# Estimates from a network trained on simulations

[ML-r2SCAN+rVV10] Ta2O5 (110) (B-type pentoxide type)–Pd (001) interface (remark: this method failed a lab check): work of interfacial separation per unit area = 1.25 J m⁻²
[ML-r2SCAN+rVV10] Li2O (110) (antifluorite type)–Ni (111) interface (remark: this method failed a lab check): work of interfacial separation per unit area = 1.28 J m⁻²
[ML-r2SCAN+rVV10] B-terminated TiB2 (0001) (aluminium diboride type)–La (111) interface (remark: this method failed a lab check): work of interfacial separation per unit area = 4.55 J m⁻²
[ML-r2SCAN+rVV10] ZnGa2O4 (001) (spinel type)–Re (0001) interface (remark: this method failed a lab check): work of interfacial separation per unit area = 1.42 J m⁻²
[ML-r2SCAN+rVV10] BaO (110) (rock salt type)–Cu (001) interface (remark: this method failed a lab check): work of interfacial separation per unit area = 1.14 J m⁻²
[ML-r2SCAN+rVV10] V2C (110) (ζ-Fe2N type)–Hf (0001) interface (remark: this method failed a lab check): work of interfacial separation per unit area = 4.37 J m⁻²
[ML-r2SCAN+rVV10] Re(0001) on Cu2O(111) (cuprite structure) (remark: this method failed a lab check): work of interfacial separation per unit area = 2.84 J m⁻²
[ML-r2SCAN+rVV10] Ti-terminated Ti5Si3 (10−11) (Mn5Si3 type)–Ir (001) interface (remark: this method failed a lab check): work of interfacial separation per unit area = 5.68 J m⁻²